None of the values below was calculated or measured; each is a machine-learned estimate of what the named method would yield. Some random noise has been added.

Evaluating the total cluster binding energy for the B2N2V cluster in Ge (remark: all defects neutral) with surrogate HSE06 gives 3.36 eV.
The surrogate HSE06 prediction for the incremental binding energy (separate cluster and interstitial minus the combined complex, all neutral) of diamond-cubic Ge containing an extra Au atom between lattice sites attached to a vacancy with one B on neighbouring lattice sites is about 5.00 eV.
The binding energy (positive if they attract) (between neutral defects) obtained with surrogate HSE06 for a pair made of copper at a substitutional site and fluorine in an interstitial position in diamond-cubic Ge is 0.93 eV.
Within surrogate HSE06, the pair binding energy (neutral pair from neutral constituents, isolated defects minus complex) for interstitial Au next to interstitial S in diamond-cubic Ge (Fd-3m) comes to 1.2 eV.
The surrogate HSE06 prediction for the binding energy of the complex (neutral pair from neutral constituents, positive = bound) of the Mn–O complex (MnGe–OGe) in diamond-cubic Ge is about 1.9 eV.
This section concerns a sulfur–lithium defect pair (S_Si–Li_Si) in diamond cubic silicon, whose binding energy of the complex (energy cost of separating the pair) for neutral pair from neutral constituents in surrogate HSE06 is about 3.4 eV.
If surrogate HSE06 is used for a defect pair of Ni at an interstitial site and Si-site Sc in zinc-blende SiGe (ordered alloy phase), the resulting E_bind (neutral defects, isolated defects minus complex) is 1.07 eV.
According to surrogate HSE06, the interstitial trapping energy for C at an interstitial site trapped by the vacancy-centred C3V cluster in diamond cubic Si (remark: all defects neutral) equals about 3.0 eV.
If you need the binding energy E_b for neutral pair from neutral constituents (isolated defects minus complex) for In on Si's site next to Se on Si's site in diamond cubic Si (Fd-3m), surrogate HSE06 gives 2.2 eV.
Modelling substitutional manganese neighboring substitutional bromine in diamond cubic Si (Fd-3m, No. 227) with surrogate HSE06, one finds that the binding energy (neutral defects, positive = bound) is 2.09 eV.
If you need the interstitial-to-cluster binding energy for an extra Ti atom between lattice sites added to the dopant-decorated vacancy Ga4V in diamond cubic elemental silicon (remark: all defects neutral), surrogate HSE06 gives 1.96 eV.
Method: surrogate HSE06; property: association energy (positive = bound) for neutral defects; structure: a Ta–Cu defect pair (Ta_{i}–Cu_{i}) in Si; value: 0.8 eV.
For reference, the surrogate HSE06 interstitial trapping energy for the NV complex in Si-I with one Cu atom in an interstitial position attached (remark: all defects neutral) is 3.46 eV.
We consider a nearest-neighbor Se_Si–Hfᵢ pair in zinc-blende Si₀.₅Ge₀.₅ (chemically ordered alloy), for which the surrogate HSE06 binding energy (neutral defects, > 0 is attractive) is 1.49 eV.
